Machine-learning estimates, not calculations

At the ML-predicted r2SCAN+rVV10 level, P-3m1 SiTe2(0001) on P6/mmm NdGa2(10-11) shows a work of separation of 1.29 J/m². According to ML-predicted r2SCAN+rVV10, Pm-3m HfIr3(100) on Pmmn RuB2(001) has a work of separation of 4.94 J/m². According to ML-predicted r2SCAN+rVV10, fcc Au (100) on half-Heusler ZrCoBi (110) (remark: this method failed a lab check: work of separation) has a work of separation of 2.36 J/m². At the ML-predicted r2SCAN+rVV10 level, tetragonal ZnF2 (110) on orthorhombic RuSb2 (110) shows a work of separation of 0.5 J/m². At the ML-predicted r2SCAN+rVV10 level, Pm-3m FeCo(110) on P6222 NbSi2(10-10) shows a work of separation of 4.08 J/m². At the ML-predicted r2SCAN+rVV10 level, hexagonal Ti (10-11) on cubic LaZn (111) shows a work of separation of 2.67 J/m². According to ML-predicted r2SCAN+rVV10, a film of Pt (111) on TaSi2 (0001) (C40 structure) (remark: this method has passed no lab check, and failed one on pairs that react) has a work of separation of 4.52 J/m². According to ML-predicted r2SCAN+rVV10, hexagonal LaSeF (0001) on cubic InP (111)B has a work of separation of 1.26 J/m². At the ML-predicted r2SCAN+rVV10 level, P4/mmm TiAl(001) on Fm-3m LuS(100) shows a work of separation of 2.3 J/m². At the ML-predicted r2SCAN+rVV10 level, tetragonal MnGa (001) on cubic GaN (100) (remark: this method failed a lab check: work of separation) shows a work of separation of 4.19 J/m². At the ML-predicted r2SCAN+rVV10 level, hexagonal NbSe2 (0001) on cubic NiMnSb (111) shows a work of separation of 1.69 J/m². According to ML-predicted r2SCAN+rVV10, orthorhombic Pd2B (010) on AuCu3-type TmIn3 (110) has a work of separation of 2.98 J/m².